Machine-learning estimates, not calculations

When W migration by the vacancy mechanism in Ge (Fd-3m) (diamond-cubic, on Ge's site, paired with a vacancy of Ge, charge 0) is calculated with ML-estimated DFT-r2SCAN, the migration barrier is 1.86 eV.

We ran ML-predicted DFT-HSE06 on the N_Te–Ag_Cd complex in CdTe and found that its binding energy (positive if they attract) (between neutral defects) is 0.07 eV.

When tungsten hopping between interstitial positions in ZnTe (charge state +2) is calculated with ML-predicted DFT-r2SCAN, the migration barrier is 0.81 eV.

We ran estimated DFT-HSE06 on Fe on Si's site next to Hf on Si's site in beta-Si3N4 (P63/m) and found that its binding energy (positive if they attract) (Fe_Si(-2) + Hf_Si(-1) → Fe_Si–Hf_Si(-3)) is -0.4 eV.

When the O_P–Be_In complex in InP is calculated with ML-DFT-HSE06, the binding energy (positive if they attract) (Fermi level at mid-gap) is 0.7 eV.

When the Liᵢ–Cl_As complex in GaAs is calculated with ML-estimated DFT-HSE06 (remark: shallow levels aren't counted), the transition level above valence band (+1/-1) is 1.31 eV.

We ran ML-estimated DFT-HSE06 on a pair made of an interstitial vanadium atom and a phosphorus-on-aluminum substitution in theta-Al₂O₃ (remark: shallow levels aren't counted) and found that its transition level above valence band (0/-1) is 5.16 eV.

When the Pt_C–Ag_C complex in cubic diamond (C) is calculated with surrogate DFT-HSE06 (remark: shallow levels aren't counted), the transition level above valence band (-1/-2) is 4.24 eV.

When the Coᵢ–Na_Cu complex in cuprite Cu₂O is calculated with estimated DFT-HSE06 (remark: shallow levels aren't counted), the transition level above valence band (+2/+1) is 0.48 eV.

We ran ML-predicted DFT-r2SCAN on diffusion of germanium-site manganese via germanium vacancies in GeO₂ (P4₂/mnm) (rutile, charge state -4) and found that its migration barrier is 2.82 eV.

When the Fᵢ–Sb_Si complex in 4H-SiC (P6₃mc) is calculated with surrogate DFT-HSE06, the binding energy (positive if they attract) (Fermi level at the conduction band's bottom) is 0.6 eV.

We ran estimated DFT-HSE06 on carbon hopping between interstitial positions in In₂O₃ (Ia3̄) (bixbyite, charge state +4) and found that its migration barrier is 1.75 eV.

When arsenic hopping between interstitial positions in SiO₂ (P3₂21) (α-quartz, charge state +3) is calculated with ML-predicted DFT-r2SCAN, the migration barrier is 0.75 eV.

When the Hᵢ–S_O complex in rutile SnO₂ is calculated with ML-estimated DFT-HSE06, the binding energy (positive if they attract) (S_O(+2) + H_i(+1) → S_O–H_i(+3)) is -0.47 eV.

When the Sr_Ga–Fe_Ga complex in GaN is calculated with ML-DFT-HSE06, the binding energy (positive if they attract) (Fe_Ga(0) + Sr_Ga(0) → Fe_Ga–Sr_Ga(0)) is 0.41 eV.

When interstitial Be next to interstitial N in monoclinic HfO2 (P21/c) is calculated with estimated DFT-HSE06, the binding energy (positive if they attract) (between neutral defects) is 2.8 eV.

When I migration by the vacancy mechanism in TiO2 (I41/amd) (anatase, on O's site, paired with a vacancy of O, charge +3) is calculated with ML-predicted DFT-r2SCAN, the migration barrier is 2.22 eV.

When the Ta_Zr–In_Zr complex in monoclinic ZrO₂ is calculated with ML-estimated DFT-HSE06, the binding energy (positive if they attract) (Fermi level at the conduction band's bottom) is 0.06 eV.

When the Cuᵢ–In_Ga complex in GaP is calculated with ML-predicted DFT-HSE06, the binding energy (positive if they attract) (between neutral defects) is 0.08 eV.

When the Ti_Zr–In_Zr complex in ordered Hf₀.₅Zr₀.₅O₂ (Pc) (chemically ordered alloy) is calculated with surrogate DFT-HSE06, the binding energy (positive if they attract) (Fermi level at the host's own trapped hole's level) is 0.08 eV.

When the Vac_Si–Mg_Si complex in Si is calculated with ML-DFT-HSE06, the binding energy (positive if they attract) (Fermi level at the conduction band's bottom) is 1.55 eV.

When the Se_As–Nb_In complex in CuAu-I ordered In₀.₅Ga₀.₅As (P4̄m2) (chemically ordered alloy) is calculated with estimated DFT-HSE06, the binding energy (positive if they attract) (Fermi level at the conduction band's bottom) is 0.25 eV.

We ran ML-DFT-HSE06 on a vacancy of O next to interstitial N in Si2N2O (Cmc21) and found that its binding energy (positive if they attract) (v_O(0) + N_i(-1) → v_O–N_i(-1)) is 2.35 eV.

When the Ba_Ti–B_Ti complex in antiferrodistortive SrTiO₃ is calculated with surrogate DFT-HSE06 (remark: shallow levels aren't counted), the transition level above valence band (-1/-2) is 1.63 eV.